ZnHf2F7 [Cc] by ML-r2SCAN+U → formation energy -3.5 eV per atom
Al6Rh5Fe [Immm], pair of Al_Rh and Rh_Al antisite defects, charge: 0 by ML-r²SCAN → energy to exchange two nearby atoms 2.4 eV
Cs2Li2Ga7Po2Pd [C2/m] by ML-r2SCAN+rVV10 → formation energy -0.4 eV per atom
Y2In4CuSnSb2Au10 [Cmmm] by ML-r²SCAN → shear modulus 18 GPa